Machine-learning estimates for known or invented materials:

Compound & Theory & Remark & Formation energy [eV/atom] \\
\hline
a-In–Ag–S (81 at.% In, 9 at.% Ag and 10 at.% S) & ML-r²SCAN+rVV10 & a learned potential made the glass & -0.05 \\
a-ZrTiPbOx (Zr:Ti:Pb = 63:21:16) & ML-r²SCAN+rVV10 & a learned potential made the glass & -3.33 \\
a-Al-Si-O-N (cation ratio Al:Si = 64:36, N/(N+O) = 0.06) & ML-r²SCAN+rVV10 & a learned potential made the glass & -2.96 \\
Cu–Zr–Mo–Si metallic glass (42 at.% Cu, 22 at.% Zr, 11 at.% Mo and 25 at.% Si) & ML-DFT (r2SCAN) & a learned potential made the glass & -0.26 \\